Predictions of a model fitted to DFT.

When ScIn2Bi3O9 (space group P21, monoclinic) is calculated with ML-HSE06, the low-frequency dielectric constant is 34.7. When RaSi7N10 (space group Pc) is calculated with ML-r²SCAN, the low-frequency dielectric constant is 10.9. We ran ML-r²SCAN on Cu2GaSbS4 (space group Pmn21, orthorhombic) and found that its low-frequency dielectric constant is 15.7. When MgFeB29C6 (space group Imma, orthorhombic) is calculated with ML-r²SCAN, the low-frequency dielectric constant is 13.8. We ran ML-r2SCAN and r2SCAN+rVV10 on Cs2GeP2 (space group Ibam, orthorhombic) and found that its low-frequency dielectric constant is 9.7. We ran ML-r2SCAN and r2SCAN+rVV10 on ordered Al0.75Ga0.25S2 (space group P21/c, monoclinic) and found that its low-frequency dielectric constant is 10.4. When Sr2NiO2Br2 (space group C2/m, monoclinic) is calculated with ML-HSEsol, the low-frequency dielectric constant is 9.4. When Sr3Si6O12N2 (space group P-3) is calculated with ML-r²SCAN, the low-frequency dielectric constant is 10.0.